Estimates for ideal, clean interfaces

Crystal; Functional; Remark; Work of separation [J/m²]
Ba2PCl(10-14)/GaP(110) junction; estimated r2SCAN+rVV10; -; 0.8
Zr(0001)/cubic GeTe(110) junction; estimated r2SCAN+rVV10; this method failed a lab check: work of separation; 2.4
CoAl(100)/Al(111) junction; estimated r2SCAN+rVV10; -; 5.7
PtSe2(0001)/KPrS2(0001) junction; estimated r2SCAN+rVV10; this method failed a lab check: work of separation; 0.3
LuRh2(111)/TmOI(001) junction; estimated r2SCAN+rVV10; this method failed a lab check: work of separation; 1
HoNiSb(110)/monoclinic Ga2O3(100) junction; estimated r2SCAN+rVV10; -; 1
YP(100)/ZrTe2(0001) junction; estimated r2SCAN+rVV10; -; 0.5
Sn(110)/Sr2Nb2O7(010) junction; estimated r2SCAN+rVV10; this method failed a lab check: work of separation; 0.3